formula  space group  theory  ε″ (interband, 1.25 eV)
Pd4Ru4Ba3  No. 217  ML-r²SCAN  32.0